{"compound": "Sc4Mg3In", "space_group": "R-3m", "system": "neutral In monovacancy (V_In), In-rich", "method": "ML-r²SCAN", "defect formation enthalpy ΔHf [eV]": 2.95}
{"compound": "Mg2Ni6W3O17", "space_group": "Pnna", "method": "ML-r²SCAN", "electronic part of the relative permittivity (εel)": 4.79}
{"compound": "Hf2Sc2TaNb4C9", "space_group": "Pmmm", "method": "ML-r²SCAN", "ρ(300 K) [μΩ cm]": 32.4}
{"compound": "amorphous As50Ge5Te36S9", "method": "ML-r2SCAN+rVV10", "remark": "a learned potential made the glass", "tensile modulus [GPa]": 21.0}
{"compound": "amorphous Al36Y33Hf31 oxynitride with 11% N", "method": "ML-r2SCAN+rVV10", "remark": "a learned potential made the glass", "energy of formation from the elements [eV atom⁻¹]": -3.37}
{"compound": "non-crystalline MoNiP (atomic ratio Mo:Ni:P = 26:16:58)", "method": "ML-r²SCAN", "remark": "a learned potential made the glass", "energy of formation from the elements [eV atom⁻¹]": -0.29}
{"compound": "SbNbO4", "space_group": "P-1", "method": "ML-HSEsol", "static dielectric constant ε0": 39.8}
{"compound": "CsBa2SiO4F", "space_group": "I4/mcm", "method": "ML-r²SCAN", "static dielectric constant ε0": 12.4}
{"compound": "cubic K3OI(100)/cubic LaAlO3(110)", "method": "ML-r2SCAN+rVV10", "remark": "this method failed a lab check", "work of separation [J/m^2]": 1.12}
{"compound": "RbHf2NbO4", "space_group": "P6_3mc", "method": "ML-r²SCAN", "modulus of rigidity (G) [GPa]": 102}
{"compound": "VPt2 on SiGe(001)", "method": "ML-r2SCAN with HSE06 band edges", "remark": "this method failed a lab check", "barrier height ΦBn [eV]": 0.82}
{"compound": "TaIrZn", "space_group": "Pnma", "system": "(210) surface", "method": "ML-RPBE", "H adsorption energy (RPBE) [eV]": -0.44}